Machine-learning estimates for materials that may not exist

* tetragonal YYbP₂O₈ (I4̄m2, no. 119): ML-r2SCAN shifted to the HSE06 gap Abbe number 67
* orthorhombic Al₂Be₂O₅ (C222₁, no. 20): ML-r2SCAN shifted to the HSE06 gap Abbe number 91